## Sc4Ti6C9 in C2/m, (100) surface
ML-r²SCAN results
work function: 4.23 eV

## SrNb6O16 in #8
ML-r2SCANh results
remark: without LO-TO splitting
highest zone-center phonon: 935 cm-1

## Zr3VZn8 in #160, (13-41) face
ML-r²SCAN results
work function: 4.05 eV

## Zr3As3C2Se2 in #148, arsenic diffusing interstitially, path: the easiest
ML-r2SCAN on a learned potential's paths results
migration barrier: 0.64 eV

## VSn5H11C10O4 in #4
ML-r2SCAN+rVV10 results
electron effective mass: 8.2 m_e

## ML antimony telluride in contact with zirconium nitride (100)
ML-r2SCAN+rVV10 with HSE06 band edges results
remark: this method failed a lab check
electron barrier: -0.44 eV

## Cs2PbAt2Cl2 in #139, (103) face
ML-r2SCAN+rVV10 results
ionization potential: 5.26 eV

## Hg2SiO4 in #70, at 300 K
ML-r²SCAN results
isotopically pure lattice thermal conductivity: 3.21 W/(m K)